Machine-learning estimates, not calculations

## cubic ScS(100) on top of cubic Bi2Ir2O7(100)
ML-r2SCAN+rVV10 results
work of separation: 2.7 J/m²

## Fm-3m Co(100) on I-4 Zr3Te(100)
ML-r2SCAN+rVV10 results
work of separation: 3.3 J/m²

## hexagonal Co(10-11) on top of tetragonal CuAlTe2(103)
ML-r2SCAN+rVV10 results
remark: this method failed a lab check: work of separation
work of separation: 2.1 J/m²

## orthorhombic V2B3(010) on top of cubic Au(100)
ML-r2SCAN+rVV10 results
work of separation: 4.4 J/m²

## rhombohedral CuCrO2(1-102) on top of tetragonal ThCl4(001)
ML-r2SCAN+rVV10 results
work of separation: 0.8 J/m²

## tetragonal FePt(001) on top of monoclinic TaSb2(20-1)
ML-r2SCAN+rVV10 results
work of separation: 3.1 J/m²

## P63/mmc Ti2GaN(0001) on I-42d SiO2(001)
ML-r2SCAN+rVV10 results
remark: this method failed a lab check: work of separation
work of separation: 3 J/m²

## P21/m HfS3(001) on I4/mcm Ba3SiO5(001)
ML-r2SCAN+rVV10 results
work of separation: 0.4 J/m²

## orthorhombic TiB(101) on top of hexagonal ZrNi3(10-11)
ML-r2SCAN+rVV10 results
work of separation: 4.9 J/m²

## cubic TiN(100) on top of cubic Ti2C(110)
ML-r2SCAN+rVV10 results
work of separation: 2.2 J/m²

## tetragonal SrGa4(103) on top of hexagonal Nb2AlC(0001)
ML-r2SCAN+rVV10 results
work of separation: 3.3 J/m²

## hexagonal YCu5(0001) on top of tetragonal NbRu(110)
ML-r2SCAN+rVV10 results
work of separation: 3.8 J/m²

## cubic ThRh3(111) on top of cubic NdB6(111)
ML-r2SCAN+rVV10 results
work of separation: 3.8 J/m²

## Pm-3m BaZrO3(110) on Fmmm Rb2P3(111)
ML-r2SCAN+rVV10 results
work of separation: 0.7 J/m²

## cubic Sc3InN(110) on top of tetragonal Mo5Si3(100)
ML-r2SCAN+rVV10 results
work of separation: 3 J/m²

## orthorhombic PtSi(101) on top of tetragonal CuGaSe2(110)
ML-r2SCAN+rVV10 results
remark: this method failed a lab check: work of separation
work of separation: 1.3 J/m²